{"compound": "Pt3Sn(111) on Y2SiO5(001) (X2 oxyorthosilicate structure)", "method": "ML-r2SCAN+rVV10 with HSE06 band edges", "electron barrier [eV]": 3.88}
{"compound": "MgWO4 (010)/Ir (111) interface", "method": "ML-r2SCAN+rVV10 with HSE06 band edges", "electron barrier [eV]": 1.15}
{"compound": "BaO (001)/Re (0001) interface", "method": "ML-r2SCAN+rVV10 with HSE06 band edges", "electron barrier [eV]": 0.95}
{"compound": "Ir(001) on LaPO4(001) (monazite structure)", "method": "ML-r2SCAN+rVV10 with HSE06 band edges", "electron barrier [eV]": 3.94}